amorphous Ge44Si13Sb5Te29Se9 was studied in an ML model of a learned potential, where its density equals 4.8 g/cm³.
Rh2CuZn6 (space group No. 12) was studied in ML-r2SCAN, where its predicted band gap equals 0.0 eV.
SrAg7Te2HBr4 (space group No. 31) was studied in ML-r2SCAN+rVV10, where its hole mass equals 0.9 m_e.
Within ML-r2SCAN+rVV10 with HSE06 band edges, an Ia-3d Y3Al5O12(110)/C2/c Y2GeO5(20-1) heterostructure is found to have a valence offset (film less substrate) of -0.1 eV.
Pd20Zn3P6 (space group No. 225) was studied in ML-r2SCAN+rVV10, where its formation energy equals -0.5 eV per atom.
an YAuSn(10-12) slab (space group No. 194) was studied in ML-r2SCAN, where its work function equals 3.8 eV.
A vacancy on the F sublattice (V(F)) in BaFrSeF (space group No. 129) (at the chemical potential limit most favorable to the defect) was studied in ML-r2SCAN with HSE06 band edges (remark: further charges may be stable), where its formation energy with Fermi level in mid gap equals -0.2 eV.
Within ML-RPBE, the (01-1) surface of ScPO4 (scandium phosphate) (space group No. 2) is found to have an adsorption energy of CO by RPBE of -0.3 eV.